ML-r2SCAN gives monoclinic CdCrO4 (cadmium chromate) in C2/m an average phonon frequency of 382 1/cm.

ML-r²SCAN+rVV10 gives tetragonal CsCuSe in I4/mmm an average phonon frequency of 106 1/cm.

ML-r2SCAN gives triclinic Sr2Y3Al4Au6 in P1 an average phonon frequency of 134 1/cm.

ML-r2SCAN predicts that hexagonal MoCd5 in P6322 has an average phonon frequency of 110 1/cm.

ML-r2SCAN predicts that Na2YCr4GaO16 in R-3 has an average phonon frequency of 398 1/cm.

ML-r²SCAN+rVV10 predicts that rhombohedral Ba2Sr6As3 in R-3m has an average phonon frequency of 93 1/cm.

ML-r2SCAN predicts that CdCrZrS4 in Imma has an average phonon frequency of 203 1/cm.

ML-r2SCAN gives Sr2InAlO5 in Cmc21 an average phonon frequency of 328 1/cm.

ML-r2SCAN predicts that Cd2Ta2O7 in Fd-3m has an average phonon frequency of 316 1/cm.

ML-r2SCAN gives cubic PdB3 in Im-3 an average phonon frequency of 491 1/cm.

ML-r²SCAN+rVV10 predicts that hexagonal Ba3Ag2S7 in P63 has an average phonon frequency of 162 1/cm.

ML-r²SCAN+U predicts that SrCr2O4 in Cmcm has an average phonon frequency of 368 1/cm.

ML-r2SCAN predicts that zinc blende Sn0.5Si0.5 has an average phonon frequency of 218 1/cm.

ML-r²SCAN+rVV10 predicts that orthorhombic Cu2MnSnTe2S2 in Fmm2 has an average phonon frequency of 150 1/cm.

ML-r²SCAN+U gives monoclinic Sr3FeNi2PO9 in P21 an average phonon frequency of 354 1/cm.

ML-r2SCAN predicts that orthorhombic BaLaAg in Pnma has an average phonon frequency of 68.8 1/cm.

ML-r2SCAN predicts that orthorhombic SrSnGe2O7 in Pnn2 has an average phonon frequency of 384 1/cm.

ML-r²SCAN+rVV10 gives orthorhombic Sr2BiAlS5 in Cmc21 an average phonon frequency of 191 1/cm.

ML-r2SCAN predicts that cubic KYNi4 in F-43m has an average phonon frequency of 156 1/cm.

ML-r2SCAN gives orthorhombic Na3ZnAlSi2O8 in P21212 an average phonon frequency of 426 1/cm.

ML-r²SCAN+rVV10 predicts that triclinic K2SiSb2 in P1 has an average phonon frequency of 136 1/cm.

ML-r²SCAN+U gives K2Nb2V6Ge4P4O37 in P-1 an average phonon frequency of 445 1/cm.

ML-r2SCAN predicts that tetragonal Mg30CdZnO32 in P4/mmm has an average phonon frequency of 391 1/cm.

ML-r2SCAN predicts that orthorhombic LaLi2 in Imma has an average phonon frequency of 184 1/cm.